These calculated values have been blurred a little, so none is exact.

For monolayer SnSe2 on Cu3Au(111), we find the approximate r2SCAN+rVV10 unrelaxed work of separation to be about 1.03 J/m².
The approximate r2SCAN+rVV10 functional places the unrelaxed work of separation for the Co(10-10)/1L MoSe2 junction at about 1.54 J/m².
The unrelaxed work of separation for a SbZr electrode on amorphous SiO2 (remark: a learned potential made the glass), according to approximate DFT (r2SCAN), is about 0.43 J/m².
The approximate DFT (r2SCAN) data give the unrelaxed work of separation for a NbSb electrode on amorphous Al2O3 (remark: a learned potential made the glass) as about 0.4 J/m².
The approximate r2SCAN+rVV10 unrelaxed work of separation for the Au(111)/1L arsenene junction is about 0.86 J/m².
